Estimated by a model fitted to DFT

The N_i defect with Ti at a site normally held by In as its nearest neighbour in cubic In2O3 was studied in ML-predicted HSE06, where its binding energy (positive if they attract) (Ti_In(+1) + N_i(0) → Ti_In–N_i(+1)) equals 0.52 eV. Within ML-HSE06, the nearest-neighbour configuration of a vacancy left by a missing O atom and a vacancy on the N sublattice in sinoite (Si2N2O) is found to have a pair binding energy for a Fermi level at mid-gap of 0.64 eV. Ti on Al's site next to interstitial Cl in wurtzite AlN [P63mc] was studied in ML-HSE06 (remark: shallow levels aren't counted), where its energy of the +1/0 transition above the valence band top equals 2.53 eV. Al on Si's site next to Sn on Si's site in hafnon, HfSiO4 was studied in ML-estimated HSE06 (remark: shallow levels aren't counted), where its +1/0 level, VBM-referenced equals 0.35 eV.